Rough figures, taken from calculations and perturbed at random

Calculations on O hopping via vacancies in BN [P63/mmc] (hexagonal, on N's site, paired with a vacancy of N, charge +2) with approximate HSE06 (remark: The guest and the vacancy have formal charges of one sign, so they may repel, and be kept together only by the definition; At the highest saddle the closed shell isn't the lowest electronic state) yield a migration energy (within the (0 0 1) plane) of 5.99 eV.
Calculations on O-site Cl with an adjacent O vacancy in the +3 charge state in Y2O3 (bixbyite) with approximate r2SCAN yield a rate-limiting migration barrier (in all three dimensions) of 1.6 eV.